Output of a DFT surrogate for possibly hypothetical materials (not calculations):

ML-r2SCAN with hybrid band edges run on GaN with an amorphous PO1.52N0.65 overlayer (remark: a learned potential made the glass; this method failed a lab check) finished: conduction-band offset ΔEc (P1O1.52N0.65 minus GaN) = 4.24 eV
ML-r2SCAN with hybrid band edges run on GaN with an amorphous Si0.5B0.5O1.5N0.17 overlayer (remark: a learned potential made the glass; this method failed a lab check) finished: conduction-band offset ΔEc (Si0.5B0.5O1.5N0.17 minus GaN) = 4.25 eV
ML-r2SCAN with hybrid band edges run on InSb with an amorphous Mg0.6Hf0.4O1.4 overlayer (remark: a learned potential made the glass; this method failed a lab check) finished: conduction-band offset ΔEc (Mg0.6Hf0.4O1.4 minus InSb) = 3.24 eV
ML-r2SCAN with hybrid band edges run on 4H-SiC with an amorphous Hf0.9Si0.1O2 overlayer (remark: a learned potential made the glass; this method failed a lab check) finished: conduction-band offset ΔEc (Hf0.9Si0.1O2 minus 4H-SiC) = 1.08 eV
ML-r2SCAN with hybrid band edges run on InAs with an amorphous SiO2 overlayer (remark: a learned potential made the glass; this method failed a lab check) finished: conduction-band offset ΔEc (SiO2 minus InAs) = 5.10 eV
ML-r2SCAN with hybrid band edges run on Ga2AsSb with an amorphous Hf2La2O7 overlayer (remark: a learned potential made the glass; this method failed a lab check) finished: conduction-band offset ΔEc (Hf2La2O7 minus Ga2AsSb) = 2.59 eV
ML-r2SCAN with hybrid band edges run on 4H-SiC with an amorphous Er0.5Mg0.5O0.91N0.23 overlayer (remark: a learned potential made the glass; this method failed a lab check; 4f levels left out) finished: conduction-band offset ΔEc (Er0.5Mg0.5O0.91N0.23 minus 4H-SiC) = -0.31 eV
ML-r2SCAN with hybrid band edges run on amorphous Al0.6Ge0.4N1.13 on InAs (remark: a learned potential made the glass; this method failed a lab check) finished: conduction-band offset ΔEc (Al0.6Ge0.4N1.13 minus InAs) = 2.19 eV
ML-r2SCAN with hybrid band edges run on amorphous GeMgO3 on Ge7Sn (remark: a learned potential made the glass; this method failed a lab check) finished: conduction-band offset ΔEc (GeMgO3 minus Ge7Sn) = 2.09 eV
ML-r2SCAN with hybrid band edges run on GaN with an amorphous Ge0.9Hf0.1O1.22As0.52 overlayer (remark: a learned potential made the glass; this method failed a lab check) finished: conduction-band offset ΔEc (Ge0.9Hf0.1O1.22As0.52 minus GaN) = 0.99 eV
ML-r2SCAN with hybrid band edges run on GaN with an amorphous Ge0.5Y0.5O1.5N0.17 overlayer (remark: a learned potential made the glass; this method failed a lab check) finished: conduction-band offset ΔEc (Ge0.5Y0.5O1.5N0.17 minus GaN) = 1.27 eV
ML-r2SCAN with hybrid band edges run on InAs with an amorphous Ti0.9Al0.1O1.95 overlayer (remark: a learned potential made the glass; this method failed a lab check) finished: conduction-band offset ΔEc (Ti0.9Al0.1O1.95 minus InAs) = 2.01 eV
ML-r2SCAN with hybrid band edges run on Ge with an amorphous Ti0.8Mg0.2O1.54N0.17 overlayer (remark: a learned potential made the glass; this method failed a lab check) finished: conduction-band offset ΔEc (Ti0.8Mg0.2O1.54N0.17 minus Ge) = 1.15 eV
ML-r2SCAN with hybrid band edges run on ML WSe2 with an amorphous Y0.7Si0.3O1.65 overlayer (remark: a learned potential made the glass; this method failed a lab check) finished: conduction-band offset ΔEc (Y0.7Si0.3O1.65 minus WSe2) = 2.52 eV
ML-r2SCAN with hybrid band edges run on amorphous Nb0.6Hf0.4O2.3 on 4H-SiC (remark: a learned potential made the glass; this method failed a lab check) finished: conduction-band offset ΔEc (Nb0.6Hf0.4O2.3 minus 4H-SiC) = -0.05 eV
ML-r2SCAN with hybrid band edges run on SiGe with an amorphous P0.5Pr0.5O1.29N0.14 overlayer (remark: a learned potential made the glass; this method failed a lab check; 4f levels left out) finished: conduction-band offset ΔEc (P0.5Pr0.5O1.29N0.14 minus SiGe) = 2.85 eV